Values estimated by a neural network for real and hypothetical materials (not first-principles results):

Calculations on Sc2Cu (Immm) with ML-r2SCAN yield an interband ε2 (0.5 eV) of 53.
With ML-r2SCAN+U, we obtain for MgNi4O5 (C2/m) a hydrostatic bulk modulus of 205 GPa.
Calculations on Ba2Pd3InAl4 (P-4m2) with ML-r2SCAN yield a resistivity times mean free path of 16 ×10⁻¹⁶ Ω m².
With ML-r2SCAN, we obtain for Sr4YIn5 (P4/mmm) a permittivity at 633 nm (ε2) of 16.
Calculations on Cs3GaS3 (C2/m) with ML-r2SCAN+rVV10 yield a cohesive energy of 3.4 eV/atom.
With ML-HSE06, we obtain for Zn3(BO3)(AsO4) (Cm) a predicted band gap with spin-orbit coupling of 4.5 eV.
With ML-DD-r2SCANH with spin-orbit coupling, we obtain for Cs4OBr2 (I41/amd) an excess of the least direct gap over the band gap by DD-r2SCANH of 0.05 eV.
Calculations on PbSnSe2 (P21/c) with ML-GW (G0W0 from r2SCAN) yield a predicted band gap with spin-orbit coupling of 1.1 eV.